Predictions of a model fitted to DFT for real and hypothetical materials

With ML-r2SCAN+rVV10 with HSE06 band edges, we obtain for tetragonal CaMoO₄(001)/tetragonal CuInSe₂(110) a VBO (CaMoO₄ − CuInSe₂) of -3.45 eV.